Values estimated by a neural network for real and hypothetical materials (not calculations):

crystal, space group, case, functional, remark, result
bromine(V) fluoride, P2_1/c, -, ML-r2SCAN+rVV10, without LO-TO splitting, highest optical phonon frequency at Γ 689 cm-1
FeSbF6, I4/mmm, -, ML-HSE06, -, clamped-ion dielectric permittivity ε(∞) 2.60
Bi2In4S9, P-3c1, "fluorine at the sulfur position (F_{S}), growth conditions giving the lowest defect formation energy", ML-r2SCAN with HSE06 band edges, further charges may be stable, formation energy (EF = Eg/2) 0.17 eV
amorphous Hf0.9Al0.1O1.19N0.51 on monolayer MoS2, -, -, ML-r2SCAN with hybrid band edges, a learned potential made the glass; this method failed a lab check, conduction band offset Ec(Hf0.9Al0.1O1.19N0.51) − Ec(MoS2) 1.91 eV
KCoS2, Pnma, -, ML-r2SCANh, -, total (electronic + ionic) dielectric constant 9.3
a-Sb48Si6P12Sn34, -, -, ML-r2SCAN+rVV10, a learned potential made the glass, Young's modulus (Y) 38.4 GPa
La3ZrGa, Pnma, -, ML-r²SCAN, -, bulk elastic modulus 41.2 GPa
a-Al0.69Si0.31O1.103N0.368, -, -, ML-r2SCAN+rVV10, a learned potential made the glass, Young's modulus (Y) 160 GPa
Y6WO12, R-3, "neutral tungsten-site vacancy (V_{W}), under tungsten-rich conditions", ML-r²SCAN, -, ΔEf 16.05 eV
Mg3Al14O24, Cm, "lithium at the magnesium position (Li_{Mg}), growth conditions giving the lowest defect formation energy", ML-r2SCAN with HSE06 band edges, further charges may be stable, formation energy (EF = Eg/2) -0.24 eV
orthorhombic thallium iodide (010)/rock-salt sodium hydride (100) stack, -, -, ML-r2SCAN+rVV10 with HSE06 band edges, -, valence band offset Ev(TlI) − Ev(NaH) 0.25 eV
Tl2HfSeS2, P2_1, -, ML-r2SCAN+rVV10, -, hole mass 0.58 mₑ
dibismuth triselenide, R-3m, bromine at the selenium position (Br_{Se}), ML-HSE06, further charges may be stable, ε(+1/0) − Ev 0.81 eV
amorphous Zn69W26Ga5 oxide, -, -, ML-r2SCAN+rVV10, a learned potential made the glass, density 5.97 g/cc
(001) IrPd surface, Pmmn, -, ML-r²SCAN, -, energy of oxygen adsorption with the regularized-restored SCAN (r²SCAN) functional 1.26 eV
(001) Ge3Si2 surface, Pmma, -, ML-PBEsol, -, surface energy per unit area 1.08 J m⁻²
Ba2AuF6, Cmce, -, ML-r²SCAN, -, estimated band-gap energy 1.43 eV
AgGa2AsSe2, I-4m2, "hydrogen in an interstitial position (H_{i}), growth conditions giving the lowest defect formation energy", ML-r2SCAN+rVV10 with HSE06 band edges, further charges may be stable, formation energy (EF = Eg/2) 1.47 eV
Cu2HgBr4, I-42m, -, ML-r2SCAN+rVV10, without LO-TO splitting, highest optical phonon frequency at Γ 177 cm-1
Dy2ZnS4, Fd-3m, at 300 K, ML-r2SCAN+rVV10, -, phonon thermal conductivity of the isotopically pure crystal 5.6 W m-1 K-1
BeSb on amorphous HfO2, -, -, ML-r²SCAN, a learned potential made the glass; this method failed a lab check, effective work function of the metal on the dielectric 3.66 eV
yttrium orthotantalate, P2/c, oxygen-site vacancy (V_{O}), ML-r2SCAN with HSE06 band edges, further charges may be stable, ε(0/−1) − Ev 5.01 eV
Cd2SeTe(110)/vanadium interface, -, -, ML-r²SCAN, -, specific interface energy γi 0.48 J m⁻²
Th3BeRh9Au7, P-3m1, -, ML-r²SCAN, -, estimated band-gap energy 0.00 eV